A fitted model's guesses for materials that may not exist.

Calculations on the BiSc₀.₅Lu₀.₅O₃/BaSnO₃ interface, pseudomorphic on BaSnO₃(001) with an ML model of a dielectric-dependent hybrid + spin-orbit coupling (remark: this method failed a lab check) yield a hole barrier from the first layer into the second of 1.3 eV.

Calculations on La0.5Bi0.5InO3/KTa0.5Sb0.5O3 on CaHfO3(001) with an ML model of a dielectric-dependent hybrid + spin-orbit coupling (remark: this method failed a lab check) yield a hole barrier from the first layer into the second of 1.2 eV.

With an ML model of a dielectric-dependent hybrid + spin-orbit coupling, we obtain for the β-Al₀.₇₅In₀.₅Ga₀.₇₅O₃/β-Al₀.₇₅Ga₁.₂₅O₃ interface, pseudomorphic on β-Al₀.₅In₀.₂₅Ga₁.₂₅O₃(001) (remark: this method failed a lab check) a hole barrier from the first layer into the second of 0.1 eV.

Calculations on SrZrO3/K0.5Ag0.5TaO3 on Sr0.5Pb0.5Hf0.25Ti0.75O3(001) with an ML model of a dielectric-dependent hybrid + spin-orbit coupling (remark: this method failed a lab check) yield a hole barrier from the first layer into the second of -0.6 eV.

Calculations on the PbSnO₃/Ba₀.₅Pb₀.₅ZrO₃ interface, pseudomorphic on SrHfO₃(001) with an ML model of a dielectric-dependent hybrid + spin-orbit coupling (remark: this method failed a lab check) yield a hole barrier from the first layer into the second of -0.1 eV.

With an ML model of a dielectric-dependent hybrid + spin-orbit coupling, we obtain for Ba0.5Ca0.5Hf0.25Ti0.75O3/La0.5Bi0.5ScO3 on SrHf0.25Ti0.75O3(001) (remark: this method failed a lab check) a hole barrier from the first layer into the second of -1.1 eV.

With an ML model of a dielectric-dependent hybrid + spin-orbit coupling, we obtain for the PbTiO₃/K₀.₅Na₀.₅SbO₃ interface, pseudomorphic on BaTiO₃(001) (remark: this method failed a lab check) a hole barrier from the first layer into the second of 1.6 eV.

With an ML model of a dielectric-dependent hybrid + spin-orbit coupling, we obtain for the LaInO₃/BiScO₃ interface, pseudomorphic on LaYO₃(001) (remark: this method failed a lab check) a hole barrier from the first layer into the second of -0.5 eV.